Estimated by a model fitted to DFT

With surrogate HSE06, we obtain for Cl replacing an As atom next to Cl in place of one As atom in c-BAs a binding energy for Cl_As(+1) + Cl_As(+1) → Cl_As–Cl_As(+2) of 0.42 eV.
With estimated HSE06, we obtain for a single Li atom replacing W with the V_Se defect as its nearest neighbour in 2H-WSe2 a reaction energy gain for Li_W(0) + v_Se(0) → Li_W–v_Se(0) of 1.57 eV.
Calculations on the As-on-O substitution directly beside a single F atom replacing O in HfO2 (Pca21) with ML-estimated HSE06 yield a neutral complex dissociation energy of 3.61 eV.
Calculations on the Cd_Zr-Mg_Si complex in zircon, ZrSiO4 with ML-HSE06 yield a binding energy for all-neutral constituents of 1.22 eV.
With estimated HSE06, we obtain for Zr substituting for Ti paired with a Cu atom at an interstitial site in anatase TiO2 an energy lowering upon pairing, Zr_Ti(0) + Cu_i(+1) → Zr_Ti–Cu_i(+1) of -0.04 eV.
Calculations on Cl at an O site paired with W on the In site in c-In2O3 with ML-estimated HSE06 yield a neutral complex dissociation energy of -0.73 eV.
With ML-predicted HSE06, we obtain for Ba on In's site next to interstitial H in zinc-blende InP a stabilization energy of the pair in Ba_In(0) + H_i(+1) → Ba_In–H_i(+1) of 0.65 eV.
With estimated HSE06, we obtain for substitutional Se on the N sublattice paired with substitutional Y on the Al sublattice in wurtzite AlN (P63mc) a binding energy (positive if they attract) (Fermi level at the conduction band's bottom) of 0.32 eV.
With surrogate HSE06, we obtain for Te on the S sublattice next to the Ta_Mo substitutional defect in bulk 2H-MoS2 an equilibrium binding energy at the conduction band's bottom of -0.02 eV.
With ML-HSE06, we obtain for substitutional Al on the Cu sublattice paired with Ca replacing a Cu atom in Cu2O (Pn-3m) a binding energy associated with Al_Cu(0) + Ca_Cu(+1) → Al_Cu–Ca_Cu(+1) of 0.33 eV.
With ML-estimated HSE06, we obtain for the N_Si substitutional defect paired with interstitial Fe at nearest-neighbour distance in Si-I a charge-conserving binding energy for N_Si(0) + Fe_i(0) → N_Si–Fe_i(0) of 1.31 eV.
With surrogate HSE06, we obtain for the Sn_Ga substitutional defect directly beside a single Li interstitial in β-Ga2O3 a binding energy evaluated at the conduction band's bottom of -0.27 eV.
With surrogate HSE06, we obtain for the Mg_Be-Na_Be complex in wurtzite BeO a binding energy (positive if they attract) (Mg_Be(0) + Na_Be(0) → Mg_Be–Na_Be(0)) of 0.34 eV.
With ML-estimated HSE06, we obtain for the F interstitial and one C atom in place of a host O atom side by side in rhombohedral LaAlO3 an energy released by the reaction C_O(-2) + F_i(-1) → C_O–F_i(-3) of 0.01 eV.
Calculations on phosphorus at a boron site paired with a manganese interstitial in hexagonal BN with estimated HSE06 yield a stabilization energy of the pair in P_B(+1) + Mn_i(+1) → P_B–Mn_i(+2) of -0.09 eV.
Calculations on a Ta atom occupying an Al site beside Ca at an Al site in α-Al2O3 with ML-predicted HSE06 yield a neutral complex dissociation energy of 5.6 eV.